ML-DFT-r2SCAN gives KAlO2 in I-42d a cohesive energy of 5.30 eV/atom.